Co2Ba3Rb2Sb2Se10 (space group P-1)
functional: ML-r2SCAN+rVV10
Debye temperature from the mean lattice vibrational frequency: 220 K

NbTiGe4 (space group P2/m)
functional: ML-r2SCAN+rVV10
density of states at the Fermi level with spin-orbit coupling: 0.331 per eV per atom

IrSn3S (space group P4/nmm)
functional: ML-r2SCAN+rVV10
ħω_p (max): 3.99 eV

SnPdAg2S4 (space group Pmn2_1)
functional: ML-r2SCAN and PBEsol+U
frequency ω of the strongest infrared-active mode: 311 cm⁻¹

VS (vanadium monosulfide) (space group P-3m1), at 300 K
functional: ML-r2SCAN+rVV10
isochoric heat capacity per unit volume: 2.34 MJ/(m³ K)

Mg8Ni2In (space group Imm2)
functional: ML-r²SCAN
real permittivity ε′ at 633 nm: -16.1

Bi2BaCa (space group I4/mmm)
functional: ML-r2SCAN+rVV10
E-modulus: 52 GPa

La3RuSi3In2 (space group P-62m)
functional: ML-r²SCAN
elastic constant C44: 60.5 GPa

CaH2 (calcium hydride) (space group Pnma)
functional: ML-r²SCAN
first-order pressure coefficient of the electronic gap: -1 meV/GPa

SnCu5P (space group P4/mmm)
functional: ML-r²SCAN
reflectance (λ = 550 nm): 43.7 %

PtAg3Ni7Y3La3 (space group P-42m)
functional: ML-r²SCAN
ε2 at 633 nm: 20.8

Pd2Ni2GaZn3Y2 (space group P4mm)
functional: ML-r²SCAN
lowest plasmon energy: 12.8 eV

Fe2RbSbS4 (space group I-42m)
functional: ML-r2SCAN with spin–orbit coupling
linear spin-splitting coefficient for holes: 0.0936 eV Å

Nb13Ga3 (space group Amm2)
functional: ML-r²SCAN
elastic constant C33: 245 GPa

Sn-terminated SrSnO3(010) with a Sr(111) overlayer
functional: ML-r2SCAN+rVV10
vertical distance across the interface: 1.33 Å

Tl2PbPuCl8 (space group P2/m)
functional: ML-r2SCAN+rVV10
E(next same-spin CB) − E(lowest CB): 0.09 eV

Zr3KB12 (space group Pm-3m)
functional: ML-r²SCAN
magnetization M: 0.000 Bohr magnetons per atom

W12Mo2Nb43 (space group R-3)
functional: ML-r²SCAN
atomic volume: 17.4 A^3/atom

Li3Y3SiS4Se4 (space group P2)
functional: ML-HSE
estimated band-gap energy (incl. SOC): 2.74 eV

Zn4Zr5Ga (space group P4/mmm)
functional: ML-r²SCAN
Fermi-level density of states: 0.398 per eV per atom

Ti3Mn8AlC10 (space group Immm)
functional: ML-r²SCAN
universal elastic anisotropy (AU): 0.115

Pd8Bi2Lu2Y (space group P1)
functional: ML-r2SCAN+rVV10
real permittivity ε′ at 633 nm: -0.3

VNb3NdB14 (space group R3)
functional: ML-r²SCAN
remark: 4f moments left out
energetic preference for ferromagnetism over the lowest-lying alternative ordering: -3 meV per magnetic atom

ZnAgYAs2 (space group P3m1)
functional: ML-r²SCAN
hole eff. mass (ab plane): 0.236 m₀

Y2SrGeTe2 (space group Pmmn)
functional: ML-r²SCAN
E-modulus: 79 GPa

CaNb2Bi6O15 (space group R3m)
functional: ML-r2SCAN with spin–orbit coupling
linear spin-splitting coefficient for holes: 0.1015 eV Å

a-(HfO2)0.808(ZrO2)0.155(Ta2O5)0.036
functional: ML-r2SCAN+rVV10
remark: a learned potential made the glass
mean number of nearest neighbours around a cation: 6.45

SrNiSi3 (space group Cmcm)
functional: ML-r²SCAN
ρλ product along the least favorable axis: 24.9 ×10⁻¹⁶ Ω m²

KAlCu6O8 (space group P1)
functional: ML-PBEsol+U, on the structure from r2SCAN+U, of the electrons alone, at long wavelengths
n: 2.47

Rh2AuSc (space group P4/mmm)
functional: ML-r²SCAN
elastic constant C13: 154 GPa

NiZrHf2 (space group P4/mmm)
functional: ML-r²SCAN
reflectance (λ = 650 nm): 63.8 %

Hf6EuRb2CO16 (space group R3m)
functional: ML-r²SCAN
optical birefringence: 0.040